Estimated by a model fitted to DFT

compound; space group; case; functional; remark; result
θ-Al2O3; C2/m; vacancy of O next to interstitial Li; ML-hybrid DFT (HSE06); -; association energy (V_O⁰ + Liᵢ⁻¹ ⇌ (V_O-Liᵢ)⁻¹, energy released on pairing) 1.33 eV
α-tin(II) oxide; P4/nmm; complex formed by Te on the O site and Y on the Sn site; ML-estimated hybrid DFT (HSE06); -; association energy (Te_O⁰ + Y_Sn⁺¹ ⇌ (Te_O-Y_Sn)⁺¹, energy released on pairing) 0.13 eV
anatase TiO2; I41/amd; interstitial H next to interstitial vanadium (V, which isn't a vacancy); ML-hybrid DFT (HSE06); shallow levels aren't counted; transition level ε(+3/+2) measured down from the CBM 0.67 eV
ordered Hf₀.₅Zr₀.₅O₂; Pc; complex formed by Be on the Zr site and Ga on the Zr site, ordered alloy phase; surrogate hybrid DFT (HSE06); -; association energy (neutral pair from neutral constituents, energy released on pairing) 1.19 eV
bixbyite diindium trioxide; Ia3̄; complex formed by K on the In site and Sn on the In site; ML-hybrid DFT (HSE06); shallow levels aren't counted; transition level ε(+1/0) measured from the VBM 0.64 eV
hexagonal gallium mononitride; -; complex formed by Zn on the Ga site and an interstitial Mn atom; ML-predicted hybrid DFT (HSE06); shallow levels aren't counted; transition level ε(+1/0) measured from the VBM 2.23 eV
cubic diamond (carbon); -; complex formed by Sc on a lattice site and an interstitial Cu atom; ML-hybrid DFT (HSE06); -; association energy (neutral pair from neutral constituents, energy released on pairing) 4.11 eV
diamond-cubic elemental silicon; -; Ba interstitial migration, q=+2; ML-predicted hybrid DFT (HSE06); -; migration barrier 1.28 eV
indium gallium zinc oxide (InGaZnO₄); P2/m; complex formed by La on the Zn site and Na on the Ga site, ordered alloy phase; ML-estimated hybrid DFT (HSE06); -; association energy (La_Zn⁺¹ + Na_Ga⁻¹ ⇌ (La_Zn-Na_Ga)⁰, energy released on pairing) 0.59 eV
alpha-quartz SiO2; P3221; Lu on Si's site next to interstitial K; surrogate hybrid DFT (HSE06); -; association energy (Lu_Si⁰ + Kᵢ⁺¹ ⇌ (Lu_Si-Kᵢ)⁺¹, energy released on pairing) 0.75 eV
2H-tungsten(IV) sulfide; P6₃/mmc; complex formed by Mn on the W site and an interstitial Cu atom; ML-predicted hybrid DFT (HSE06); -; association energy (E_F at midgap, energy released on pairing) 0.68 eV
β-trisilicon tetranitride; -; complex formed by Ta on the Si site and interstitial Si; estimated hybrid DFT (HSE06); -; association energy (Ta_Si⁺¹ + Siᵢ⁺² ⇌ (Ta_Si-Siᵢ)⁺³, energy released on pairing) -0.92 eV
tetragonal zirconium(IV) oxide; -; Mn interstitial migration, q=+2; surrogate hybrid DFT (HSE06); -; migration barrier 2.08 eV
cuprite red copper oxide; -; Mo interstitial migration, q=+1; ML-hybrid DFT (HSE06); -; migration barrier 0.83 eV
wurtzite beryllium monoxide; -; complex formed by Te on the O site and an interstitial Ni atom; estimated hybrid DFT (HSE06); shallow levels aren't counted; transition level ε(+3/+2) measured from the VBM 0.45 eV
diamond-cubic germanium; -; complex formed by P on a lattice site and an interstitial Cu atom; ML-hybrid DFT (HSE06); -; association energy (neutral pair from neutral constituents, energy released on pairing) 0.12 eV
monoclinic hafnium(IV) oxide; P2₁/c; complex formed by As on the Hf site and Sc on the Hf site; ML-estimated hybrid DFT (HSE06); -; association energy (As_Hf⁻¹ + Sc_Hf⁻¹ ⇌ (As_Hf-Sc_Hf)⁻², energy released on pairing) -0.05 eV
zircon-type ZrSiO₄; -; complex formed by Li on the Si site and an interstitial Li atom; estimated hybrid DFT (HSE06); -; association energy (Li_Si⁰ + Liᵢ⁺¹ ⇌ (Li_Si-Liᵢ)⁺¹, energy released on pairing) 0.96 eV
tetragonal strontium titanium trioxide; -; complex formed by Fe on the Sr site and Na on the Sr site; surrogate hybrid DFT (HSE06); -; association energy (Fe_Sr⁺¹ + Na_Sr⁻¹ ⇌ (Fe_Sr-Na_Sr)⁰, energy released on pairing) -0.03 eV
zinc-blende gallium monophosphide; F4̄3m; complex formed by Al on the Ga site and S on the P site; ML-predicted hybrid DFT (HSE06); -; association energy (Al_Ga⁰ + S_P⁺¹ ⇌ (Al_Ga-S_P)⁺¹, energy released on pairing) 0.07 eV
disilicon dinitride oxide (Si₂N₂O); Cmc2₁; complex formed by P on the Si site and Zr on the Si site; ML-estimated hybrid DFT (HSE06); -; association energy (E_F at midgap, energy released on pairing) 0.4 eV
zinc-blende cadmium(II) telluride; -; complex formed by I on the Te site and Mo on the Cd site; ML-hybrid DFT (HSE06); -; association energy (I_Te⁺¹ + Mo_Cd⁺¹ ⇌ (I_Te-Mo_Cd)⁺², energy released on pairing) -0.19 eV
rutile germanium(IV) oxide; P4₂/mnm; complex formed by Fe on the Ge site and the O vacancy; ML-hybrid DFT (HSE06); shallow levels aren't counted; transition level ε(+2/+1) measured from the VBM 0.58 eV
wurtzite aluminium nitride; -; complex formed by a N-on-Al antisite and Zn on the Al site; ML-predicted hybrid DFT (HSE06); -; association energy (neutral pair from neutral constituents, energy released on pairing) 2.26 eV
zinc-blende Si₀.₅Ge₀.₅; F4̄3m; complex formed by P on the Si site and an interstitial Ni atom, ordered alloy phase; ML-hybrid DFT (HSE06); -; association energy (P_Si⁺¹ + Niᵢ⁰ ⇌ (P_Si-Niᵢ)⁺¹, energy released on pairing) 0.02 eV
zinc-blende gallium monoarsenide; -; complex formed by Re on the Ga site and Si on the Ga site; ML-estimated hybrid DFT (HSE06); -; association energy (Re_Ga⁻¹ + Si_Ga⁺¹ ⇌ (Re_Ga-Si_Ga)⁰, energy released on pairing) 0.32 eV
CaF2; Fm-3m; Ga on F's site next to Sn on Ca's site; surrogate hybrid DFT (HSE06); shallow levels aren't counted; transition level ε(+6/+4) measured down from the CBM 6.79 eV
hexagonal lanthanum sesquioxide; -; Be interstitial migration, q=0; surrogate DFT (r2SCAN); -; migration barrier 1.22 eV
wurtzite zinc monoxide; -; complex formed by Mo on the Zn site and the O vacancy; surrogate hybrid DFT (HSE06); shallow levels aren't counted; transition level ε(+4/+3) measured from the VBM 0.52 eV
rhombohedral LaAlO3; R-3c; Na on Al's site next to Zr on La's site; surrogate hybrid DFT (HSE06); shallow levels aren't counted; transition level ε(+2/+1) measured down from the CBM 5.05 eV
4H-carborundum; -; V_Si-mediated I_Si diffusion, q=-2; ML-hybrid DFT (HSE06); -; migration barrier 3.9 eV
zinc-blende gallium(III) antimonide; F4̄3m; complex formed by Si on the Sb site and Y on the Ga site; estimated hybrid DFT (HSE06); -; association energy (E_F at midgap, energy released on pairing) 0.13 eV